rhombohedral Al$_{2}$O$_{3}$(0001) contacted by NbTe$_{4}$(111) by ML-r²SCAN+rVV10 with HSE06 band edges (remark: this method failed a lab check) => Φ$_{Bn}$ 5.4 eV
Ba$_{2}$ZnAs$_{2}$(010) contacted by hexagonal Co(0001) by ML-r²SCAN+rVV10 with HSE06 band edges (remark: this method failed a lab check) => Φ$_{Bn}$ 0.2 eV
BaF$_{2}$(111) contacted by Na(111) by ML-r²SCAN+rVV10 with HSE06 band edges (remark: this method failed a lab check) => Φ$_{Bn}$ 1.4 eV
PtS(101) contacted by NbB(001) by ML-r²SCAN+rVV10 with HSE06 band edges (remark: this method failed a lab check) => Φ$_{Bn}$ 0.7 eV